Machine-learning estimates for known or invented materials

[ML-r²SCAN] rubidium hexafluorophosphate (space group R3̄m): hole mass (in the ab plane) = 7.7 m_e
[ML-r²SCAN+rVV10 shifted to the HSE06 gap] K₄NpSe₅ (space group I4/m): onset of direct absorption at 1 per μm = 1.33 eV